Machine-learning estimates for materials that may not exist:

compound & symmetry & theory & high-frequency dielectric constant \\
\hline
BaGdFe4O7 & C2 & ML-HSE06 & 4.7 \\